{"compound": "SrSbF5", "space_group": "C2/c", "method": "ML-r²SCAN+U", "Debye temp. [K]": 260}
{"compound": "lanthanum gallium silicide La2GaSi", "space_group": "Amm2", "method": "ML-r2SCAN", "Debye temp. [K]": 286}
{"compound": "Co2MoF8", "space_group": "C2/m", "method": "ML-r²SCAN+U", "Debye temp. [K]": 358}
{"compound": "sodium copper oxide NaCu3O2", "space_group": "P-3m1", "method": "ML-r2SCAN", "Debye temp. [K]": 268}